Calculated results with some random noise added

## baddeleyite-type HfO2, extra, interstitial H atom paired with an extra, interstitial N atom
approximate HSE06 results
remark: H_i–N_i(-2) can rearrange into a lower defect; the host may rearrange around H_i–N_i(-2); the host may rearrange around H_i–N_i(-4); H_i–N_i(-4) may not be converged; H_i–N_i can rearrange into a lower defect
-2/-4 transition level relative to the CBM (downward): 0.71 eV

## hcp Ti, Ru on the Ti site paired with a Ti vacancy
approximate r2SCAN results
long-range migration barrier (in all three dimensions): 0.53 eV

## zinc-blende GaAs, In_Ga-V_As pair
approximate HSE06 results
remark: v_As can rearrange into a lower defect
pair binding energy for a Fermi level at mid-gap: 0.74 eV

## 4H-SiC, first-neighbour pair formed by interstitial C and substitutional Mg on the Si site
approximate HSE06 results
remark: Mg_Si–C_i can rearrange into a lower defect
ε(-1/-2) − E_V: 2.19 eV